Formula & Symmetry & Theory & Average electron effective mass [m_0] \\
\hline
GdZrSbO₆ & P4₂nm & ML-DFT (r2SCAN) & 0.78 \\
Cs3Ca2NpO6 & C2/m & ML-DFT (r2SCAN) & 8.4 \\
Tl₂BiInSe₄ & R3̄m & ML-HSE06 with spin-orbit coupling where it matters, over all directions & 0.197 \\
CuGa₃O₆ & R3̄ & ML-DFT (r2SCAN) & 9.2 \\